Surrogate-model predictions

| compound | symmetry | system | functional | migration barrier [eV] |
|---|---|---|---|---|
| zirconium(IV) oxide (ZrO2) | P21/c | interstitial vanadium diffusion, monoclinic, triply positive | ML-predicted HSE | 2.32 |